Estimates only: a machine-learned model predicted what each named method would give, and no value below is a calculation or measurement. Some random noise has been added.

The surrogate HSE interstitial trapping energy (energy before capture minus energy after, neutral charge states throughout) for the Fe_i defect added to a dopant-vacancy complex of composition In3V in Ge is 1.9 eV.
The relaxed work of separation that surrogate r²SCAN assigns to the Sn(100)/SrO(110) junction incorporating silicon at 0.83 monolayer coverage (remark: not checked against measurements) is 0.68 J m⁻².
System: the S-Al pair (S_{i}–Al_{Si}) in zinc-blende SiGe (ordered alloy structure); functional: surrogate HSE; binding energy of the complex (positive means attraction) for neutral pair from neutral constituents: 0.7 eV.
In surrogate HSE, the binding energy (positive if they attract) (between neutral defects) associated with a Mg(Si)-Mn(i) pair in zincblende SiGe (ordered alloy structure) is 1.98 eV.
The surrogate r²SCAN data give the bulk-to-interface segregation energy for one gold atom in an interstitial position at the junction of LaGe (relaxed from COD 7222537) and SiGe(110) (remark: an idealized interface) as about -3.0 eV.
Surrogate HSE overall binding energy for a complex of one vacancy and one P and one Bi on adjoining lattice sites in diamond-cubic Ge (Fd-3m) (remark: all defects neutral): 3.4 eV.
For tin on a host lattice site at the interface that Si(111) forms with Ni2B (remark: an idealized interface), surrogate r²SCAN gives the segregation energy (best interface site versus semiconductor bulk, negative values favour pile-up) as about -0.6 eV.
Within surrogate HSE, the pairing energy (positive = bound) for neutral pair from neutral constituents for a pair made of Zn in an interstitial position and La replacing W in 2H-WS2 (No. 194) comes to 1.9 eV.
The surrogate HSE prediction for the binding energy for neutral defects (isolated defects minus complex) of a nearest-neighbor Ba_Ge–Cd_Si pair in zinc-blende Si0.5Ge0.5 (ordered mixed crystal) is about 1.31 eV.
Note on interstitial tungsten in the interfacial region of Ca5Si3/Ge(001) (remark: an idealized interface): interfacial dopant segregation energy with surrogate r²SCAN is -2.56 eV.
We consider nitrogen at the oxygen position next to palladium at the beryllium position in bromellite (beryllium oxide), for which the surrogate HSE complex binding energy (energy cost of separating the pair) for neutral defects is about 6.39 eV.
